Ba$_6$PdPt$_2$Au (R3); ML-DFT (r2SCAN); modulus of rigidity 10.3 GPa
RuAl(110) deposited on quartz-type SiO$_2$(0001); ML-r2SCAN+rVV10 with HSE06 band edges; Schottky barrier Φ$_n$ 2.49 eV
C6H11N3O6 (P-1); ML-r2SCAN+rVV10; formation energy from the elements -0.59 eV per atom
P-Zr-O-N glass (cation ratio P:Zr = 68:32, N/(N+O) = 0.71); ML-DFT (r2SCAN) (remark: a learned potential made the glass); static dielectric constant 13.5